# Approximate values from a learned model for real and hypothetical materials (not calculations)

crystal; space group; case; method; remark; defect formation energy of the +2 charge state for EF at the valence band edge [eV]
y-Y2Si2O7; -; vanadium-for-Y substitution, in the growth regime where the defect forms most readily; ML-r2SCAN with HSE06 band edges; further charges may be stable; -2.44
KDyS2; R-3m; N-for-S substitution, in the growth regime where the defect forms most readily; ML-r2SCAN+rVV10 with HSE06 band edges; further charges may be stable; 1.07
ZrP2S6; P4_2/m; As-for-S substitution, in the growth regime where the defect forms most readily; ML-r2SCAN with HSE06 band edges; further charges may be stable; 0.17
Cd2BaTe3; Cc; antisite Te on the Cd sublattice, in the growth regime where the defect forms most readily; ML-r2SCAN+rVV10 with HSE06 band edges; further charges may be stable; 0.58
ordered CaSi0.4Ge0.6O3; P-1; O self-interstitial, in the growth regime where the defect forms most readily; ML-r2SCAN with HSE06 band edges; further charges may be stable; 1.05
La3AgGeS7; P6_3; antisite Ag on the La sublattice, in the growth regime where the defect forms most readily; ML-r2SCAN with HSE06 band edges; further charges may be stable; 1.72
ordered Cd0.5Mg0.5Te; Pna2_1; antisite Te on the Cd sublattice, in the growth regime where the defect forms most readily; ML-r2SCAN with HSE06 band edges; further charges may be stable; 0.64
tetragonal HfO2; -; O self-interstitial, in the growth regime where the defect forms most readily; ML-r2SCAN with HSE06 band edges; further charges may be stable; 1.02
K4TaV3O12; C2/m; K vacancy, in the growth regime where the defect forms most readily; ML-r2SCAN with HSE06 band edges; further charges may be stable; 0.60
Sr2NbN3; C2/c; Nb self-interstitial, in the growth regime where the defect forms most readily; ML-r2SCAN with HSE06 band edges; further charges may be stable; -0.30
Ca3Ge2P4; P2_1/c; As-for-P substitution, in the growth regime where the defect forms most readily; ML-r2SCAN with HSE06 band edges; further charges may be stable; 0.85
BaCa5S6; C2/m; Ca vacancy, in the growth regime where the defect forms most readily; ML-r2SCAN+rVV10 with HSE06 band edges; further charges may be stable; 1.66
ordered Ga0.75Sc0.25N; P-43m; antisite N on the Ga sublattice, in the growth regime where the defect forms most readily; ML-r2SCAN with HSE06 band edges; further charges may be stable; 5.21
Ba2HfSi2O8; P4bm; O self-interstitial, in the growth regime where the defect forms most readily; ML-r2SCAN with HSE06 band edges; further charges may be stable; 0.69
ZnP2O6; C2/m; Tc-for-Zn substitution, in the growth regime where the defect forms most readily; ML-r2SCAN with HSE06 band edges; further charges may be stable; -3.96
YSc3O6; P21/m; Ni on Sc's site, in the growth that favours it most; ML-r2SCAN with HSE06 band edges; further charges may be stable; -0.06
ScOCl; Pmmn; S on Cl's site, in the growth that favours it most; ML-r2SCAN+rVV10 with HSE06 band edges; further charges may be stable; -1.12
Ba2CaSe3; P-3m1; antisite Ca on the Ba sublattice, in the growth regime where the defect forms most readily; ML-r2SCAN+rVV10 with HSE06 band edges; further charges may be stable; 0.51
AgCuSe; Cm; interstitial Se, in the growth that favours it most; ML-r2SCAN+rVV10 with HSE06 band edges; further charges may be stable; 1.99
Y3In5O12; Ia-3d; In vacancy, in the growth that favours it most; ML-r2SCAN with HSE06 band edges; further charges may be stable; 1.28
Na2S; Fm-3m; N on S's site, in the growth that favours it most; ML-r2SCAN with HSE06 band edges; further charges may be stable; 0.72
Ca2AuN; R-3m; Ca vacancy, in the growth regime where the defect forms most readily; ML-r2SCAN with HSE06 band edges; further charges may be stable; 1.97
ordered Ba1.5Sr0.5Ta0.75Nb0.25N3; C2/c; Nb vacancy, in the growth regime where the defect forms most readily; ML-r2SCAN with HSE06 band edges; further charges may be stable; 1.34
Mg3BeS4; R3m; S vacancy, in the growth that favours it most; ML-r2SCAN with HSE06 band edges; further charges may be stable; -2.93
EuGaO3; Pnma; antisite Eu on the Ga sublattice, in the growth regime where the defect forms most readily; ML-r2SCAN with HSE06 band edges; further charges may be stable; 0.49
Rb3LuNb2O8; P-3m1; Nb self-interstitial, in the growth regime where the defect forms most readily; ML-r2SCAN with HSE06 band edges; further charges may be stable; -2.90
CdAlPSe; R3m; antisite Se on the Al sublattice, in the growth regime where the defect forms most readily; ML-r2SCAN with HSE06 band edges; further charges may be stable; 1.64
Y2Si3O9; P6_3/m; Si self-interstitial, in the growth regime where the defect forms most readily; ML-r2SCAN with HSE06 band edges; further charges may be stable; -3.13
Li4Ca2MgSi2N6; C2/m; Eu-for-Ca substitution, in the growth regime where the defect forms most readily; ML-r2SCAN with HSE06 band edges; further charges may be stable; -1.36
La3LuO6; Cmc2_1; As-for-O substitution, in the growth regime where the defect forms most readily; ML-r2SCAN with HSE06 band edges; further charges may be stable; -2.01
La2O3; Ia-3; N-for-O substitution, in the growth regime where the defect forms most readily; ML-r2SCAN with HSE06 band edges; further charges may be stable; -1.78
TlPd2Se3; P-3m1; antisite Se on the Pd sublattice, in the growth regime where the defect forms most readily; ML-r2SCAN+rVV10 with HSE06 band edges; further charges may be stable; 0.91